Rough figures, taken from calculations and perturbed at random

## AlN, Be–vacancy defect pair (Be_Al–V_Al)
approximate hybrid DFT (HSE06) results
remark: Be_Al–v_Al can rearrange into a lower defect
(0/1-) level relative to the valence band maximum: 1.61 eV

## β-Ga2O3 (space group C2/m), Si on Ga's site next to Ti on Ga's site
approximate hybrid DFT (HSE06) results
pair binding energy (neutral defects, > 0 is attractive): 0.05 eV

## rutile TiO₂ (space group P4₂/mnm, tetragonal), Mg–Nb defect pair (Mg_Ti–Nb_Ti)
approximate hybrid DFT (HSE06) results
remark: sensitive to the host's soft mode; the host may rearrange around Mg_Ti–Nb_Ti(+1)
pair binding energy (Mg_Ti× + Nb_Ti• -> (Mg_Ti-Nb_Ti)•, > 0 is attractive): 0.42 eV

## 4H-SiC (space group P6₃mc, hexagonal), B–Sc defect pair (B_Si–Sc_Si)
approximate hybrid DFT (HSE06) results
(0/1-) level relative to the valence band maximum: 0.45 eV

## bixbyite In₂O₃, vacancy-assisted diffusion of substitutional La on In sites, -3 charge state
approximate DFT (r2SCAN) results
migration barrier in all three dimensions: 2.36 eV

## MgO, Sc–vacancy defect pair (Sc_Mg–V_O)
approximate hybrid DFT (HSE06) results
(1+/0) level's depth below the conduction band minimum: 0.94 eV

## wurtzite GaN (space group P63mc), Cd on Ga's site next to Li on Ga's site
approximate hybrid DFT (HSE06) results
remark: the host may rearrange around Cd_Ga–Li_Ga(+1); the host may rearrange around Cd_Ga–Li_Ga(0)
(1+/0) level relative to the valence band maximum: -0.42 eV

## ZnTe (space group F-43m), Cl on Te's site next to P on Te's site
approximate hybrid DFT (HSE06) results
pair binding energy (p-type limit, EF = Ev, > 0 is attractive): 0.57 eV

## CuAu-I ordered InGaAs2 (space group P-4m2), Be on Ga's site next to Sn on In's site, an ordered alloy
approximate hybrid DFT (HSE06) results
remark: Be_Ga–Sn_In(0) can rearrange into a lower defect
pair binding energy (neutral defects, > 0 is attractive): 1.11 eV

## Si2N2O (space group Cmc21), B on Si's site next to N on O's site
approximate hybrid DFT (HSE06) results
pair binding energy (B_Si• + N_O• -> (B_Si-N_O)••, > 0 is attractive): 1.73 eV

## monoclinic HfO₂ (space group P2₁/c, monoclinic), Nb–Sc defect pair (Nb_Hf–Sc_Hf)
approximate hybrid DFT (HSE06) results
pair binding energy (Nb_Hf• + Sc_Hf′ -> (Nb_Hf-Sc_Hf)×, > 0 is attractive): 0.19 eV

## cubic Y2O3 (space group Ia-3), N on O's site next to a vacancy of O
approximate hybrid DFT (HSE06) results
(1+/0) level relative to the valence band maximum: 3.22 eV

## Ag, migration of the N interstitial
approximate DFT (r2SCAN) results
migration barrier in all three dimensions: 0.62 eV

## C (space group Fd-3m), P on C's site next to P on C's site
approximate hybrid DFT (HSE06) results
remark: P_C–P_C(-1) has rearranged away from the named sites; the host may rearrange around P_C–P_C(-1); P_C–P_C(-2) has rearranged away from the named sites; the host may rearrange around P_C–P_C(-2)
(1-/2-) level relative to the valence band maximum: 4.81 eV

## rhombohedral LaAlO₃, N–Si defect pair (N_O–Si_Al)
approximate hybrid DFT (HSE06) results
(4+/1+) level relative to the valence band maximum: 0.74 eV

## Ge, Ga–S defect pair (Ga_Ge–S_Ge)
approximate hybrid DFT (HSE06) results
(1+/0) level relative to the valence band maximum: 0.87 eV

## zinc-blende BN, migration of the Hf interstitial, +2 charge state
approximate DFT (r2SCAN) results
migration barrier in all three dimensions: 3.86 eV

## InP, migration of the Ru interstitial, neutral, unpaired electrons: 2
approximate DFT (r2SCAN) results
migration barrier in all three dimensions: 0.67 eV

## ZnO, migration of the Ge interstitial, +2 charge state
approximate DFT (r2SCAN) results
remark: In r2SCAN a form with the displaced host atom further from the guest, or the host further rearranged, lies up to 0.3 eV below the lowest compact form
Em in the (0 0 1) plane: 0.37 eV

## A-type La₂O₃, Ge–Ge defect pair (Ge_La–Ge_La)
approximate hybrid DFT (HSE06) results
remark: some electrons of Ge_La–Ge_La(-4) may be the host's own; Ge_La–Ge_La(-4) may not be converged; the host may rearrange around Ge_La–Ge_La(-4)
pair binding energy (n-type limit, EF = Ec, > 0 is attractive): -1.62 eV

## baddeleyite (ZrO₂), Ga–Ga defect pair (Ga_Zr–Ga_Zr)
approximate hybrid DFT (HSE06) results
pair binding energy (neutral defects, > 0 is attractive): 1.8 eV

## zircon-type HfSiO₄, migration of the C interstitial, -2 charge state
approximate hybrid DFT (HSE06) results
Em along [1 0 0]: 1.68 eV

## rutile SnO₂, Al–N defect pair (Al_Sn–N_O)
approximate hybrid DFT (HSE06) results
remark: Al_Sn–N_O(+3) has rearranged away from the named sites
pair binding energy (EF = Ev + Eg/2, > 0 is attractive): 1.17 eV

## α-quartz SiO2 (space group P3221), Hf on Si's site next to Zr on Si's site
approximate hybrid DFT (HSE06) results
pair binding energy (p-type limit, EF = Ev, > 0 is attractive): 0.4 eV